Surrogate-model predictions

surrogate HSE06 predicts that vanadium in an interstitial position complexed with interstitial silicon in beta-silicon nitride has an Eb (> 0 is attractive) for (Si_i-vanadium_i)[3-] formed from Si_i[2-] + vanadium_i[-] of 1.26 eV.
surrogate HSE06 predicts that iron in an interstitial position complexed with a gallium dopant on a silicon site in 4H-silicon carbide has an Eb (> 0 is attractive) for (Ga_Si-Fe_i)[+] formed from Ga_Si[-] + Fe_i[2+] of 1.34 eV.
estimated HSE06 predicts that interstitial Co next to interstitial Na in monoclinic HfO2 (space group P21/c) has an Eb (> 0 is attractive) for (Co_i-Na_i)[4+] formed from Co_i[3+] + Na_i[+] of -0.43 eV.
ML-estimated HSE06 predicts that interstitial oxygen complexed with a nitrogen dopant on an oxygen site in low quartz (silica) has an Eb (> 0 is attractive) for (N_O-O_i)[3-] formed from N_O[-] + O_i[2-] of -1.53 eV.
ML-predicted HSE06 predicts that C on O's site next to Ca on Sn's site in rutile SnO2 (space group P42/mnm) has an Eb (> 0 is attractive) for neutral defects of 5.76 eV.
ML-predicted HSE06 gives Sc on Ga's site next to Y on Ga's site in wurtzite GaN (space group P63mc) an Eb (> 0 is attractive) for Fermi energy at mid-gap of 0 eV.
surrogate HSE06 predicts that Al on Ga's site next to C on Ga's site in zinc-blende GaAs (space group F-43m) has an Eb (> 0 is attractive) for (Al_Ga-C_Ga)[-] formed from Al_Ga[0] + C_Ga[-] of 0.11 eV.
surrogate HSE06 gives a strontium dopant on an aluminum site complexed with a molybdenum dopant on an aluminum site in α-alumina an Eb (> 0 is attractive) for (Mo_Al-Sr_Al)[-] formed from Mo_Al[0] + Sr_Al[-] of 0.23 eV.
surrogate HSE06 predicts that Se on O's site next to Sn on Ge's site in α-quartz GeO2 (space group P3121) has an Eb (> 0 is attractive) for (Se_O-Sn_Ge)[+] formed from Se_O[+] + Sn_Ge[0] of 0.18 eV.
ML-estimated HSE06 gives nitrogen in an interstitial position complexed with fluorine in an interstitial position in cubic yttrium oxide an Eb (> 0 is attractive) for (F_i-N_i)[2-] formed from F_i[-] + N_i[-] of 0.04 eV.
ML-HSE06 predicts that vanadium in an interstitial position complexed with chlorine in an interstitial position in c-silicon has an Eb (> 0 is attractive) for Fermi energy at mid-gap of 0.67 eV.
surrogate HSE06 gives Mg on Zr's site next to Sn on Zr's site in monoclinic ZrO2 (space group P21/c) an Eb (> 0 is attractive) for (Mg_Zr-Sn_Zr)[0] formed from Mg_Zr[0] + Sn_Zr[0] of 0.32 eV.
ML-estimated HSE06 gives Cd on In's site next to Hf on In's site in CuAu-I ordered InGaAs2 (space group P-4m2) (an ordered alloy) an Eb (> 0 is attractive) for Fermi energy at mid-gap of 0.28 eV.
surrogate HSE06 gives potassium in an interstitial position complexed with a scandium dopant on an aluminum site in wurtzite aluminum nitride (space group P63mc) an Eb (> 0 is attractive) for neutral defects of 0.35 eV.
estimated HSE06 gives a lithium dopant on a titanium site complexed with a fluorine dopant on an oxygen site in anatase titanium dioxide an Eb (> 0 is attractive) for neutral defects of 2.96 eV.
ML-predicted HSE06 predicts that an yttrium dopant on a silicon site complexed with a tungsten dopant on a silicon site in hafnon (hafnium silicate) has an Eb (> 0 is attractive) for (W_Si-Y_Si)[3+] formed from W_Si[2+] + Y_Si[+] of -0.32 eV.